Read every value below as a machine-learned estimate of what the stated method would give, not as a calculation or measurement. Some random noise has been added.

In the estimated HSE06 description of one Sc atom in place of a host Si atom with one Ta atom in place of a host Si atom as its nearest neighbour in 3C-SiC, the binding energy (separated minus paired, all defects neutral) is 1.8 eV.
Estimated r2SCAN+rVV10 | an overlayer of Sn(100) on LiNbO3(11-20) (lithium niobate structure) with H at a dose of 1.2e15 cm^-2 at the buried interface (remark: this method failed a lab check: a work of adhesion's change between two substrates) | interfacial work of separation | 0.5 J/m²
For the segregation energy (final minus initial energy as the dopant leaves the semiconductor interior for the best interface site) of a single Al interstitial located at the Si(110)/CaSi (CrB type) boundary (remark: an idealized interface), estimated r2SCAN yields about -1.1 eV.
The table lists the estimated r2SCAN work of separation after relaxation for TiN(001) in contact with caesium chloride-type RuSi(110) across an interface containing 10.2 P atoms per square nanometre (remark: not checked against measurements) as 0.7 J/m2.
Estimated r2SCAN puts the work of separation after relaxation for an interface holding 11.0 atoms of F per square nanometre between Nb(110) and rock salt-type HfN(110) (remark: not checked against measurements) at 0.39 J/m².
With estimated r2SCAN, the relaxed separation work for a film of TiN(001) on Al-ended V2AlC(0001) (211 MAX structure) with 9.3e14 atoms/cm² of S at the interface (remark: not checked against measurements) is 0.69 J/m2.
With the estimated HSE06 functional, the defect-defect binding energy for a single Te atom replacing O immediately neighbouring Pt substituting for Sr in SrTiO3 (remark: all defects neutral) works out to 2.5 eV.
If estimated r2SCAN is used for In(101) on MoN(0001) (δ-MoN structure) with Cl at an areal density of 10.6 nm^-2 where the two meet (remark: not checked against measurements), the resulting relaxed work of separation is 0.6 J/m².
As for the As_O substitutional defect and a single P atom replacing O in adjacent positions in the fluorite CeO2 lattice (remark: all defects neutral), the defect-pair binding energy with estimated HSE06 comes out at 1.5 eV.
